Predictions of a model fitted to DFT (not simulated directly).

[ML-r2SCAN] Na5Ga4Si6W5 [Pnnn]: interband ε2 (1.25 eV) = 10.5
[ML-r2SCAN] Y3Ru2Ge4 [C2/m]: interband ε2 (1.25 eV) = 23.3
[ML-r2SCAN] PdP3 [Im-3]: interband ε2 (1.25 eV) = 16.2
[ML-r2SCAN] YIr4Al3 [P4/mmm]: interband ε2 (1.25 eV) = 23.2